Crystal & Symmetry & Theory & Interband ε2 (1 eV) \\
\hline
Ge$_{4}$AsN & #10 & ML-r2SCAN+rVV10 & 4.27 \\
LaYCu2As4Pt2 & F-43m & ML-r2SCAN meta-GGA & 21.7 \\
ZrTiIr$_{2}$ & #123 & ML-r2SCAN meta-GGA & 23.1 \\
Nb8Co7Ni8Ag8Rh & F-43m & ML-r2SCAN meta-GGA & 45.3 \\
Pr$_{2}$Au$_{3}$Si$_{6}$ & #63 & ML-r2SCAN meta-GGA & 30.4 \\
Mg$_{2}$YIr$_{4}$Ge$_{3}$ & #65 & ML-r2SCAN meta-GGA & 24.8 \\
Ti$_{2}$ZnIn & #139 & ML-r2SCAN meta-GGA & 26.3 \\
BaAg$_{2}$InGe & #44 & ML-r2SCAN meta-GGA & 16.1 \\
YCuSi$_{2}$ & #11 & ML-r2SCAN meta-GGA & 38.4 \\
LaZn$_{3}$Ga$_{3}$ & #176 & ML-r2SCAN meta-GGA & 66 \\
BaAg$_{2}$Al & #194 & ML-r2SCAN meta-GGA & 20.5 \\
FeIr2O5 & Pnma & ML-r2SCAN meta-GGA & 11.8 \\